At the ML-r2SCAN with HSE06's shift level, amorphous W61S39 oxide (remark: a learned potential made the glass; this method failed a lab check) shows a predicted Tauc gap of 3.99 eV.

At the ML-r2SCAN meta-GGA level, crystalline Nb<sub>3</sub>Al/amorphous HfO<sub>2</sub> (remark: a learned potential made the glass) shows a unrelaxed work of separation of 2.79 J/m².

At the ML-r2SCAN meta-GGA level, crystalline NbAlN<sub>2</sub>/amorphous HfO<sub>2</sub>, with 7 interfacial O atoms per nm² (remark: a learned potential made the glass; this method failed a lab check) shows an effective work function of 4.60 eV.

At the ML-DD-RSH-CAM level, V on Ge's site in Ca2Ge in Pnma (remark: further charges may be stable) shows a transition level above valence band (+1/0) of 0.04 eV.

At the ML-r2SCAN+rVV10 level, monoclinic PrBaCl<sub>5</sub> in No. 15 shows a formation energy of -2.84 eV/atom.

At the ML-r2SCAN meta-GGA level, an amorphous SiO<sub>2</sub>/HfO<sub>2</sub> gate stack with 75% Sc–25% Ga oxide dipole layer (remark: a learned potential made the glass; this method failed a lab check; the HfO2 is largely crystalline) shows a threshold shift of -0.092 V.

According to ML-r2SCAN meta-GGA, the (10-1) surface of Mg3Pa2Co8TcSn4 in Pm has a work function of 3.73 eV.

According to ML-r2SCANh, monoclinic Al<sub>16</sub>Ni<sub>15</sub>HgO<sub>16</sub>N<sub>16</sub> in No. 8 has a predicted band gap of 1.78 eV.

According to ML-HSE06 hybrid DFT, monoclinic AlSrSe<sub>3</sub> in No. 14 has a predicted band gap of 2.46 eV.

According to ML-HSE06 with spin-orbit coupling where it matters, over all directions, orthorhombic In<sub>3</sub>CdGeN<sub>5</sub> in No. 20 (carriers: electrons) has a mean electron effective mass of 0.105 m_e.

At the ML-r2SCAN with HSE06 band edges level, a PtSn<sub>4</sub>/SiGe(001) Schottky contact (remark: this method failed a lab check) shows an electron barrier of 0.78 eV.

At the ML-DD-RSH-CAM level, O<sub>F</sub> in cubic calcium difluoride (CaF<sub>2</sub>) in No. 225 (remark: further charges may be stable) shows a transition level above valence band (0/-1) of 7.10 eV.

According to ML-r2SCAN meta-GGA, amorphous iron-gallium-zirconium (81 at.% Fe, 12 at.% Ga and 7 at.% Zr) (remark: a learned potential made the glass; the modulus is about 15% above a fully relaxed glass's) has a Young's modulus of 129 GPa.

According to ML-HSE06 hybrid DFT, triclinic Os<sub>2</sub>AgF<sub>12</sub> in No. 2 has a predicted band gap of 1.56 eV.

At the ML-r2SCAN meta-GGA level, Mg3P5 in Cmmm shows a plasma frequency of 3.65 eV.

According to ML-r2SCAN meta-GGA, a (100)-oriented orthorhombic Nd<sub>2</sub>TeS<sub>2</sub> surface in No. 62 has a surface energy of 0.53 J/m2.